{"compound": "NiCO₃", "space_group": "Pnma", "system": "Cᵢ migration, ion charge: 2, path: the easiest", "method": "ML-r²SCAN on a learned potential's paths", "migration barrier [eV]": 1.0}